Calculated results with some random noise added

ferroelectric orthorhombic hafnium(IV) oxide, Sr dopant on a Hf site neighboring a Ta dopant on a Hf site; approximate hybrid DFT (HSE06) (remark: the host may rearrange around Sr_Hf–Ta_Hf(+1)); pairing energy for Sr<sub>Hf</sub> (q = 0) + Ta<sub>Hf</sub> (q = +1) ⇌ (Sr<sub>Hf</sub>-Ta<sub>Hf</sub>) (q = +1) (> 0 is attractive): 0.39 eV
alpha-aluminum(III) oxide, La dopant on an Al site neighboring the H interstitial; approximate hybrid DFT (HSE06) (remark: the host may rearrange around La_Al–H_i(+3)); (3+/2+) charge transition level above the VBM: 0.18 eV
4H-carborundum, K hopping between interstitial positions, singly positive; approximate DFT (r2SCAN) (remark: r2SCAN's barrier changed by -0.42 eV from the smaller supercell to the larger, so it may not be converged in the cell's size; At the highest saddle the closed shell isn't the lowest electronic state); (0 0 1) in-plane migration barrier: 1.72 eV
m-zirconium(IV) oxide, Cl dopant on an O site neighboring a Sr dopant on a Zr site; approximate hybrid DFT (HSE06) (remark: the host may rearrange around Cl_O(+3); the host may rearrange around Sr_Zr(+2)); pairing energy for Fermi level at the host's own trapped hole's level (> 0 is attractive): 1.03 eV
monoclinic gallium sesquioxide, F dopant on an O site neighboring a Fe dopant on a Ga site; approximate hybrid DFT (HSE06); pairing energy for F<sub>O</sub> (q = +1) + Fe<sub>Ga</sub> (q = -1) ⇌ (F<sub>O</sub>-Fe<sub>Ga</sub>) (q = 0) (> 0 is attractive): 1.1 eV